Estimates from a network trained on simulations for materials that may not exist:

[ML-DFT (r2SCAN)] SrTiInGaSnPd (No. 119): free-carrier plasma frequency = 1.76 eV
[ML-DFT (r2SCAN)] Ba₅Au₂Sn (No. 140): free-carrier plasma frequency = 1.61 eV
[ML-DFT (r2SCAN)] LaCaGaSn (No. 38): free-carrier plasma frequency = 2.29 eV
[ML-DFT (r2SCAN)] Hf₂NbN (No. 131): free-carrier plasma frequency = 3.80 eV
[ML-DFT (r2SCAN)] TiAl₁₀Cu₂Pd₉ (No. 38): free-carrier plasma frequency = 4.13 eV
[ML-DFT (r2SCAN)] Ca₄Pd₄Ge₃ (No. 15): free-carrier plasma frequency = 2.54 eV
[ML-DFT (r2SCAN)] ordered YHf₀.₅Zr₀.₅P₂ (No. 10): free-carrier plasma frequency = 4.98 eV
[ML-r2SCAN+rVV10] PtTe₂Br (No. 12): free-carrier plasma frequency = 3.64 eV
[ML-r2SCAN, from the Fermi surface] Rh₂FeAl (No. 225): mean intraband plasma frequency = 4.55 eV
[ML-DFT (r2SCAN)] Al₅V₄Sn₂Mo₅W₂ (No. 186): free-carrier plasma frequency = 2.07 eV
[ML-DFT (r2SCAN)] Sc₅PdZn₄ (No. 123): free-carrier plasma frequency = 4.15 eV
[ML-DFT (r2SCAN)] La₈FeCu₂ (No. 12): free-carrier plasma frequency = 2.11 eV